According to ML-HSE06, Br incorporated on the S sublattice ($\mathrm{Br_{S}}$) in BiInTeS$_2$ (#11) (remark: further charges may be stable) has a (+1/0) charge transition level above the VBM of 1.59 eV.
According to ML-DD-RSH-CAM, Te on the Rb site ($\mathrm{Te_{Rb}}$) in CsRb$_5$Te$_3$ (#62) (remark: further charges may be stable) has a (+1/0) charge transition level above the VBM of 1.37 eV.
According to ML-HSE06, Al incorporated on the Mg sublattice ($\mathrm{Al_{Mg}}$) in CaMgMnP$_2$ (#156) (remark: further charges may be stable) has a (+1/0) charge transition level above the VBM of 1.72 eV.
According to ML-HSE06, Sn on Cd's site in CdZnSe2 (P-4m2) (remark: further charges may be stable) has a (+1/0) charge transition level above the VBM of 1.41 eV.